# ML estimates (not calculations)

Compound  Symmetry  System  Method  Remark  Result
a-As<sub>21</sub>Si<sub>15</sub>Te<sub>64</sub>  -  -  an ML model of a learned potential  -  density 4.92 g/cm³
KTaO<sub>3</sub>(110)/Pt<sub>3</sub>Sn(111) interface  -  -  ML-r2SCAN+rVV10 with HSE06 band edges  -  electron barrier 0.02 eV
InNb<sub>5</sub>Ta<sub>4</sub> (100) surface  P4/mmm, No. 123  -  ML-RPBE  -  work function 3.66 eV
brown phase BaNd2CuO5  -  -  ML-r2SCAN+U  4f levels left out  predicted band gap 2.24 eV
Cu(100)/antimonene monolayer junction  -  -  ML-r2SCAN+rVV10  -  unrelaxed work of separation 1.25 J/m²
HgTeS<sub>3</sub>  P-1, No. 2  Te vacancy defect (VTe)  ML-r2SCAN with HSE06 band edges  further charges may be stable  transition level above valence band (0/-1) 1.39 eV
U2BiS  R-3m  -  ML-r2SCAN meta-GGA  -  shear modulus 35.3 GPa
CaTiO<sub>3</sub>(001)/Sb(0001) interface  -  -  ML-r2SCAN+rVV10  this method failed a lab check  work of separation 0.34 J/m²
amorphous Zn85Ti15 oxide  -  -  ML-r2SCAN meta-GGA  a learned potential made the glass  static dielectric constant 14.9
ordered Sr<sub>0.5</sub>Ca<sub>0.5</sub>GeS<sub>2</sub>  P2/m, No. 10  T = 300 K  ML-r2SCAN+rVV10  -  isotopically pure lattice thermal conductivity 1.43 W/(m K)
ordered ZnTe<sub>0.25</sub>Se<sub>0.75</sub>  R3m, No. 160  Ga on the Zn site (GaZn)  ML-HSE06 hybrid DFT  further charges may be stable  transition level above valence band (0/-1) 1.61 eV
marcasite-type OsTe<sub>2</sub>  -  O on the Te site (OTe)  ML-r2SCAN with HSE06 band edges  further charges may be stable  transition level above valence band (0/-1) 0.84 eV
C<sub>24</sub>H<sub>23</sub>PaO<sub>5</sub>Re  P1, No. 1  -  ML-r2SCAN+rVV10  -  predicted band gap 1.82 eV
V<sub>2</sub>Al<sub>4</sub>Ge<sub>3</sub>As  P4/mnc, No. 128  -  ML-r2SCAN meta-GGA  -  bulk modulus 105 GPa
AlCu<sub>4</sub>Lu  P6<sub>3</sub>mc, No. 186  -  ML-r2SCAN meta-GGA  -  bulk modulus 130 GPa
PtPd<sub>6</sub>Cu<sub>4</sub>MnTa (001) surface  P4/mmm, No. 123  -  ML-RPBE  -  adsorption energy of O by RPBE 0.84 eV
a-P<sub>0.71</sub>Zn<sub>0.21</sub>Mg<sub>0.08</sub>O<sub>x</sub>N<sub>y</sub> (N/(N+O) = 0.22)  -  -  ML-r2SCAN+rVV10  a learned potential made the glass  density 3.03 g/cm³
TiHo<sub>2</sub>O<sub>5</sub>  P2<sub>1</sub>/c, No. 14  -  ML-HSE06 hybrid DFT  -  electronic permittivity 3.75
RuZn<sub>2</sub>S<sub>4</sub>  Pbca, No. 61  Zn/Ru site exchange, charge: 0  ML-r2SCAN meta-GGA  -  energy to exchange two nearby atoms 1.61 eV
GaBO<sub>3</sub> (0001) surface  P-31c, No. 163  -  ML-r2SCAN meta-GGA  -  surface energy 1.12 J/m2
TiN(110)/CoAl(110) interface  -  -  ML-r2SCAN+rVV10  this method failed a lab check  work of separation 3.15 J/m²
PtMo<sub>12</sub>N<sub>11</sub>  I4cm, No. 108  -  ML-r2SCAN+rVV10  -  predicted band gap 0.00 eV
C<sub>12</sub>H<sub>8</sub>CdN<sub>4</sub>O<sub>2</sub>  P2<sub>1</sub>/c, No. 14  -  ML-r2SCAN+rVV10  -  mean electron effective mass 5.9 m_e
a-Si<sub>0.51</sub>Al<sub>0.38</sub>La<sub>0.11</sub>O<sub>x</sub>N<sub>y</sub> (N/(N+O) = 0.36)  -  -  ML-HSE06 hybrid DFT  a learned potential made the glass  predicted gap with tail states 4.30 eV